Estimated by a model fitted to DFT

monoclinic HfO2, Co_i defect immediately neighbouring the In_Hf substitutional defect by surrogate HSE06 => binding energy of the complex formed via In_Hf(-1) + Co_i(+3) → In_Hf–Co_i(+2) 1.11 eV
C (space group Fd-3m), +2 state of interstitial Si, diamond-cubic by ML-estimated r2SCAN => hopping barrier for long-range diffusion 2.72 eV
theta-Al2O3, silicon replacing an aluminum atom beside sodium substituting for aluminum by ML-predicted HSE06 => binding energy (positive if they attract) (Na_Al(-1) + Si_Al(+1) → Na_Al–Si_Al(0)) 0.81 eV
quartz-type GeO2, nearest-neighbor pair of a nitrogen atom occupying an oxygen site and substitutional indium on the germanium sublattice by ML-HSE06 => charge-neutral pair binding energy 1.49 eV
α-quartz SiO2, C_Si-Li_i pair by ML-estimated HSE06 (remark: shallow levels aren't counted) => ε(+1/0) referenced to the valence band edge 5.77 eV
monoclinic ZrO2, vacant O site next to Mo occupying one Zr site by ML-predicted HSE06 (remark: shallow levels aren't counted) => transition level above valence band (+2/+1) 3.45 eV
rutile TiO2, substitutional F on the O site immediately neighbouring the Co interstitial by ML-predicted HSE06 (remark: shallow levels aren't counted) => location of ε(+3/+2) above the valence band edge 2.19 eV
4H-SiC (space group P63mc), complex of a Si atom occupying a C site and a vacant C site by ML-HSE06 (remark: shallow levels aren't counted) => thermodynamic 0/-1 level above the valence band 2.55 eV
hexagonal La2O3, extra Na atom between lattice sites with F at a site normally held by O as its nearest neighbour by ML-predicted HSE06 (remark: shallow levels aren't counted) => +2/0 level relative to the VBM 4.75 eV
sinoite (Si2N2O), Ga_O substitution next to W at a Si site by ML-HSE06 => fixed-charge binding energy for Ga_O(+1) + W_Si(+1) → Ga_O–W_Si(+2) 1.72 eV
zinc-blende SiGe (space group F-43m), nearest-neighbour pair of Sb substituting for Si and interstitial Co, an ordered alloy by ML-HSE06 => association energy for Sb_Si(+1) + Co_i(+1) → Sb_Si–Co_i(+2) -0.35 eV
wurtzite ZnO (space group P63mc), one Hf atom in place of a host Zn atom with Sc substituting for Zn as its nearest neighbour by ML-predicted HSE06 => binding energy with the Fermi level at mid-gap -0.84 eV
cubic InP (space group F-43m), complex of substitutional Be on the In sublattice and a Cl_i interstitial by surrogate HSE06 => energy released by the reaction Be_In(-1) + Cl_i(+1) → Be_In–Cl_i(0) 0.97 eV
zinc-blende AlAs, Cu at an Al site paired with the Al vacancy by ML-HSE06 (remark: shallow levels aren't counted) => depth of the 0/-1 level below the CBM 1.53 eV
HfZrO4 (space group Pc), complex of substitutional C on the O site and Ag at a site normally held by Zr at nearest-neighbour separation, an ordered alloy by ML-estimated HSE06 => energy released by the reaction Ag_Zr(-1) + C_O(+6) → Ag_Zr–C_O(+5) 2.73 eV
diamond-cubic Ge, interstitial N beside an In_Ge substitution by ML-HSE06 (remark: shallow levels aren't counted) => transition level for 0/-1 relative to the VBM 0.66 eV
wurtzite AlN, O in place of one N atom next to a Fe_i interstitial by ML-estimated HSE06 (remark: shallow levels aren't counted) => ε(+3/+2) above the valence band maximum 0.39 eV
silicon, N_Si-Be_i pair by surrogate HSE06 => reaction energy gain for N_Si(0) + Be_i(+1) → N_Si–Be_i(+1) 2.31 eV
wurtzite GaN, complex of S substituting for N and Zr replacing a Ga atom by ML-HSE06 => binding energy when E_F lies at the valence band's top -0.73 eV
HfSiO4 (space group I41/amd), complex of C substituting for O and the Ge-on-Hf substitution at nearest-neighbour separation by ML-estimated HSE06 => binding energy (positive if they attract) (C_O(+4) + Ge_Hf(0) → C_O–Ge_Hf(+4)) 2.39 eV
bixbyite Sc2O3, first-neighbour pair formed by N occupying one O site and Ta at a site normally held by Sc by estimated HSE06 (remark: shallow levels aren't counted) => 0/-1 ionization level above the VBM 5.15 eV
rock-salt MgO, B occupying one Mg site in the first coordination shell of Mg occupying one O site by ML-predicted HSE06 (remark: shallow levels aren't counted) => transition level below conduction band (+3/+2) 3.1 eV
β-Ga2O3 (space group C2/m), Sn at a site normally held by Ga directly beside Br substituting for O by ML-predicted HSE06 => binding energy associated with Br_O(+1) + Sn_Ga(+1) → Br_O–Sn_Ga(+2) -0.83 eV
alpha-SnO (space group P4/nmm), Li on Sn's site next to a vacancy of O by ML-HSE06 => pair binding energy for a Fermi level at mid-gap 0.57 eV